Machine-learning estimates, not calculations

{"formula": "ScSe(100)/LiPb(01-12)", "xc": "surrogate r2SCAN+rVV10", "W_sep [J m-2]": 0.57}
{"formula": "RuAs2(001)/hexagonal MoS2(0001)", "xc": "surrogate r2SCAN+rVV10", "W_sep [J m-2]": 0.85}
{"formula": "GaGeTe(0001)/Mg3Sb2(10-11)", "xc": "surrogate r2SCAN+rVV10", "W_sep [J m-2]": 0.26}
{"formula": "Fe(110)/SnO2(101)", "xc": "surrogate r2SCAN+rVV10", "remark": "this method failed a lab check: work of separation", "W_sep [J m-2]": 2.92}
{"formula": "Ti5Al2C3(0001)/CaZn2As2(10-11)", "xc": "surrogate r2SCAN+rVV10", "remark": "this method failed a lab check: work of separation", "W_sep [J m-2]": 2.26}
{"formula": "N-terminated antiperovskite-type Ti3AlN(111) covered by AgMg(110)", "xc": "surrogate r2SCAN+rVV10", "remark": "this method has passed no lab check, and failed one on pairs that react", "W_sep [J m-2]": 2.21}
{"formula": "CaSO4(100)/BiPO4(10-10)", "xc": "surrogate r2SCAN+rVV10", "W_sep [J m-2]": 0.97}
{"formula": "Al(111)/YGe3(001)", "xc": "surrogate r2SCAN+rVV10", "W_sep [J m-2]": 1.57}
{"formula": "P4/nmm CuMnAs(001) on R-3m CuGaO2(01-12)", "xc": "surrogate r2SCAN+rVV10", "remark": "this method failed a lab check: work of separation", "W_sep [J m-2]": 1.41}
{"formula": "WB(001)/CaMg2As2(0001)", "xc": "surrogate r2SCAN+rVV10", "remark": "this method failed a lab check: work of separation", "W_sep [J m-2]": 1.26}
{"formula": "TiAl3(001)/ThSe2(001)", "xc": "surrogate r2SCAN+rVV10", "remark": "this method failed a lab check: work of separation", "W_sep [J m-2]": 1.69}
{"formula": "Ta2B(001)/Nb3Ge(100)", "xc": "surrogate r2SCAN+rVV10", "W_sep [J m-2]": 4.56}
{"formula": "Pm-3n Mo3Ge(100) on Fm-3m NbN(100)", "xc": "surrogate r2SCAN+rVV10", "W_sep [J m-2]": 3.05}
{"formula": "Pt3Si(10-1)/Sb2Se3(101)", "xc": "surrogate r2SCAN+rVV10", "remark": "this method failed a lab check: work of separation", "W_sep [J m-2]": 1.11}
{"formula": "P4/mbm Mo3B2(201) on P-4m2 AlInAs2(112) [zincblende (110)]", "xc": "surrogate r2SCAN+rVV10", "remark": "this method failed a lab check: work of separation", "W_sep [J m-2]": 2.1}
{"formula": "Cmcm NiB(110) on P63/mmc Pm(0001)", "xc": "surrogate r2SCAN+rVV10", "W_sep [J m-2]": 3.35}
{"formula": "Cu2CdSiS4(010)/Ca4P2O(110)", "xc": "surrogate r2SCAN+rVV10", "W_sep [J m-2]": 0.57}
{"formula": "SiC2N4(100)/MgTa2O6(100)", "xc": "surrogate r2SCAN+rVV10", "W_sep [J m-2]": 2.12}
{"formula": "CuGaS2(101)/NaBr(110)", "xc": "surrogate r2SCAN+rVV10", "W_sep [J m-2]": 0.47}
{"formula": "Sr2PdO3(001)/Pd3P2S8(0001)", "xc": "surrogate r2SCAN+rVV10", "W_sep [J m-2]": 0.3}
{"formula": "BaPd(010)/LaCrO3(100)", "xc": "surrogate r2SCAN+rVV10", "remark": "this method failed a lab check: work of separation", "W_sep [J m-2]": 1.14}
{"formula": "Yb(110)/ScGe(111)", "xc": "surrogate r2SCAN+rVV10", "W_sep [J m-2]": 1.52}
{"formula": "P6/mmm TaB2(10-11) on Imma Zn2SnO4(010) [spinel (110)]", "xc": "surrogate r2SCAN+rVV10", "remark": "this method failed a lab check: work of separation", "W_sep [J m-2]": 2.65}
{"formula": "B-terminated aluminium diboride-type ZrB2(0001) covered by W(110)", "xc": "surrogate r2SCAN+rVV10", "remark": "this method has passed no lab check, and failed one on pairs that react", "W_sep [J m-2]": 6.11}
{"formula": "rhombohedral perovskite-type LaAlO3(10−10) covered by Ti(0001)", "xc": "surrogate r2SCAN+rVV10", "remark": "this method failed a lab check: a work of adhesion's change between two substrates", "W_sep [J m-2]": 2.23}
{"formula": "P63/mmc Os(10-10) on I4/mmm Ba3In2O6(001)", "xc": "surrogate r2SCAN+rVV10", "remark": "this method failed a lab check: work of separation", "W_sep [J m-2]": 1.95}
{"formula": "Fm-3m Mg2Si(111) on R-3c Ga2O3(0001)", "xc": "surrogate r2SCAN+rVV10", "W_sep [J m-2]": 1.84}
{"formula": "Fm-3m NdTe(100) on I23 Bi12SiO20(100)", "xc": "surrogate r2SCAN+rVV10", "remark": "this method failed a lab check: work of separation", "W_sep [J m-2]": 1.51}
{"formula": "BN(0001) (layered boron nitride type) covered by Sr(111)", "xc": "surrogate r2SCAN+rVV10", "remark": "this method failed its lab check", "W_sep [J m-2]": 0.26}
{"formula": "ScAl3(110)/Nb(111)", "xc": "surrogate r2SCAN+rVV10", "W_sep [J m-2]": 3.79}
{"formula": "scheelite-type HfGeO4(112) covered by Cu3Au(111)", "xc": "surrogate r2SCAN+rVV10", "remark": "this method failed a lab check: a work of adhesion's change between two substrates", "W_sep [J m-2]": 1.54}
{"formula": "HfTe3(001)/TiSi(001)", "xc": "surrogate r2SCAN+rVV10", "W_sep [J m-2]": 0.98}